Inset: Mg2.43Cd0.47Ca0.108Sr0.012Al1.98Ge3O12; ML-estimated elastic stiffness constant C12 = 101 gigapascals.
Inset: the potassium lutetium telluride KLuTe2; ML-estimated elastic stiffness constant C12 = 20.4 gigapascals.